Crystal, Space group, Case, Theory, Remark, Result
orthorhombic MgLi3KTe2Se, Cmcm, "Li vacancy (VLi), in the growth that favours it most", ML-r²SCAN+rVV10 with HSE06 band edges, further charges may be stable, defect formation energy at mid-gap 0.12 eV
orthorhombic PbMg15Se8S8, "Fmm2, no. 42", "substitutional terbium on the lead site, optimal growth conditions for forming the defect", ML-r²SCAN+rVV10 with HSE06 band edges, further charges may be stable, defect formation energy at mid-gap 0.42 eV
monoclinic SnMgSbP, Cc, "In dopant on a Mg site (InMg), in the growth that favours it most", ML-r²SCAN+rVV10 with HSE06 band edges, further charges may be stable, defect formation energy at mid-gap 0.32 eV
monoclinic Mo3HfCl10, C2/m, O dopant on a Cl site (OCl), "an ML model of the study of a defect (r²SCAN+rVV10, against HSE06's band edges)", further charges may be stable, "E_form (mid-gap Fermi level, growth conditions favoring the defect) 1.13 eV"